Neural-network predictions for known or invented materials (not calculations):

AlSnTe in P4/nmm; ML-r2SCAN+rVV10; width of hyperbolic range: 0.684 eV
CoCrO3 in R-3, T = 300 K; ML-r2SCAN+U; heat capacity weighted anharmonic linewidth percent of frequency: 0.44
AlSn2 in I4/mcm; ML-DFT-r2SCAN; colour CIELAB (L*): 93.3
CaLa4Pt4 in I4/m; ML-DFT-r2SCAN; formation energy with spin-orbit coupling: -1.07 eV/atom
Ba3ZrHf2O9 in P-3m1; ML-DFT-r2SCAN; electron Frohlich coupling: 2.43
Ti2Re2TcTeO12 in P21; ML-r2SCAN+U shifted to the HSE06 gap; birefringence at 589 nm: 0.47
MgVF6 in R-3; ML-r2SCAN shifted to the HSE06 gap; refractive index at 589 nm (along c): 1.57
Cs4MgBr6 in R-3c; ML-r2SCAN+rVV10 shifted to the HSE06 gap; onset of direct absorption at 1 per μm: 5.39 eV